Estimated by a model fitted to DFT

- GaN, B_Ga-Lu_Ga: surrogate hybrid DFT (HSE06) (remark: shallow levels aren't counted) (+/0) defect level above the top of the valence band 0.31 eV
- alpha-quartz SiO2, Se_O-V_Si: estimated hybrid DFT (HSE06) association energy (EF at midgap, > 0 is attractive) 6.75 eV
- GaAs, B_Ga-Cl_As: estimated hybrid DFT (HSE06) association energy (neutral defects, > 0 is attractive) 0.32 eV
- diamond (C), P_C-Co_i: surrogate hybrid DFT (HSE06) association energy (P_C⁺ + Co_i⁰ -> (P_C–Co_i)⁺, > 0 is attractive) 0.05 eV
- HfZrO4 [Pc], In on Zr's site next to In on Zr's site, an ordered alloy: surrogate hybrid DFT (HSE06) association energy (In_Zr⁻ + In_Zr⁻ -> (In_Zr–In_Zr)²⁻, > 0 is attractive) -0.11 eV
- monoclinic HfO2 [P21/c], I on O's site next to Sn on Hf's site: surrogate hybrid DFT (HSE06) (remark: shallow levels aren't counted) (+/-) defect level above the top of the valence band 4.22 eV
- Sc2O3 [Ia-3], vanadium migration by the interstitial mechanism, bixbyite, charge +5: ML-hybrid DFT (HSE06) migration barrier 1.99 eV
- alpha-SnO, N_O-H_i: ML-hybrid DFT (HSE06) association energy (N_O⁻ + H_i⁺ -> (N_O–H_i)⁰, > 0 is attractive) 1 eV
- zinc-blende ZnS [F-43m], O_S-H_i: ML-predicted hybrid DFT (HSE06) association energy (O_S⁰ + H_i⁻ -> (O_S–H_i)⁻, > 0 is attractive) 0.61 eV
- CuAu-I ordered In0.5Ga0.5As [P-4m2], W_In-Y_Ga, ordered arrangement of the alloy atoms: ML-estimated hybrid DFT (HSE06) association energy (W_In⁺ + Y_Ga⁰ -> (W_In–Y_Ga)⁺, > 0 is attractive) 0.16 eV
- Ge, Al_Ge-Zn_Ge: ML-predicted hybrid DFT (HSE06) association energy (neutral defects, > 0 is attractive) -0.13 eV
- wurtzite AlN [P63mc], Si on N's site next to Zr on Al's site: estimated hybrid DFT (HSE06) (remark: shallow levels aren't counted) (2+/+) defect level above the top of the valence band 1.55 eV
- bixbyite In2O3 [Ia-3], V_In-Be_i: ML-predicted hybrid DFT (HSE06) (remark: shallow levels aren't counted) (0/-) defect level above the top of the valence band 1.21 eV
- Si, Cl_Si-Fe_i: ML-predicted hybrid DFT (HSE06) association energy (Cl_Si⁺ + Fe_i⁺ -> (Cl_Si–Fe_i)²⁺, > 0 is attractive) 0.72 eV
- monoclinic ZrO2, Cd_Zr-N_i: ML-estimated hybrid DFT (HSE06) association energy (Cd_Zr⁰ + N_i³⁺ -> (Cd_Zr–N_i)³⁺, > 0 is attractive) 1.25 eV
- C-type Y2O3, N_O-Ta_Y: ML-estimated hybrid DFT (HSE06) association energy (N_O⁰ + Ta_Y²⁺ -> (N_O–Ta_Y)²⁺, > 0 is attractive) 0.45 eV
- InP, Cu_In-Nb_In: estimated hybrid DFT (HSE06) association energy (neutral defects, > 0 is attractive) 2.25 eV
- ZnTe, Fe hopping between interstitial positions, q = 0: ML-estimated DFT (r2SCAN) migration barrier 0.51 eV
- SiC [P6_3mc], Ca hopping between interstitial positions, 4H, q = +2: ML-estimated DFT (r2SCAN) migration barrier 2.42 eV
- sapphire (Al2O3), Hf_Al-Sb_Al: estimated hybrid DFT (HSE06) (remark: shallow levels aren't counted) (+/0) defect level above the top of the valence band 6.13 eV
- BAs [F-43m], Nb hopping between interstitial positions, zinc-blende, q = +2: surrogate DFT (r2SCAN) migration barrier 2.8 eV
- rutile TiO2, Mo_Ti-H_i: ML-estimated hybrid DFT (HSE06) (remark: shallow levels aren't counted) (2+/+) defect level above the top of the valence band 2.79 eV
- MgO, Y hopping between interstitial positions, q = +3: ML-DFT (r2SCAN) migration barrier 3.06 eV
- 2H-MoS2, Sc_Mo-Ti_Mo: estimated hybrid DFT (HSE06) association energy (neutral defects, > 0 is attractive) 0.22 eV